Output of a DFT surrogate.

Compound, Space group, Functional, Mean electron mass [m_e]
LaBTe₃, No. 33, ML-r2SCAN meta-GGA, 1.71
Bi2Te3, R-3c, ML-r2SCAN+rVV10, 0.194
H₉Si₃N, No. 2, ML-r2SCAN meta-GGA, 0.94
ZnNbO(PO₄), No. 15, ML-r2SCAN+U, 1.48
Y₂TaS₅, No. 2, ML-r2SCAN+rVV10, 1.03
Dy2Ti7O17, P-1, ML-r2SCAN+U, 8.3
TlLu2CuS4, Cmcm, ML-r2SCAN meta-GGA, 0.66
La₃SbO₇, No. 63, ML-r2SCAN+rVV10, 0.69
Rb₃CuSe₂, No. 167, ML-r2SCAN+rVV10, 0.39
K₂BaPu₂O₇, No. 139, ML-r2SCAN+U, 7.1
Tl₂MoBr₅Cl, No. 5, ML-r2SCAN+U+rVV10, 1.58
Pu₂Si₃N₇, No. 18, ML-r2SCAN meta-GGA, 10.0
C₃O₂S₂F₄, No. 14, ML-r2SCAN+rVV10, 4.9
Ba₃Sr₂Si₂N₆, No. 15, ML-r2SCAN meta-GGA, 0.55
HgPu(PO₄)₂, No. 12, ML-r2SCAN meta-GGA, 14.3
K₂Mn(PO₄)₂, No. 147, ML-r2SCAN+U, 20.0